Estimated by a model fitted to DFT

Crystal & Symmetry & System & Theory & Remark & Result \\
\hline
HZO & Pc & silver–vacancy defect pair ($\mathrm{Ag_{Zr}}$–$\mathrm{V_{Hf}}$), compositionally ordered alloy & ML-estimated hybrid DFT (HSE06) & shallow levels aren't counted & (6−/7−) charge transition level below the CBM 3.02 eV \\
monoclinic hafnium dioxide & - & molybdenum–scandium defect pair ($\mathrm{Mo_{Hf}}$–$\mathrm{Sc_{Hf}}$) & ML-predicted hybrid DFT (HSE06) & - & pair binding energy (energy cost of separating the pair) for $\mathrm{Mo_{Hf}}^{0}$ + $\mathrm{Sc_{Hf}}^{1-}$ → ($\mathrm{Mo_{Hf}}$–$\mathrm{Sc_{Hf}}$)$^{1-}$ 0.05 eV \\